Task: estimate the ML-r2SCAN+rVV10 result for a film of HfO2(111) [Fm-3m] on Bi4Te3(10-14) [R-3m] (remark: this method failed a lab check).
Answer: work of separation 0.45 J/m²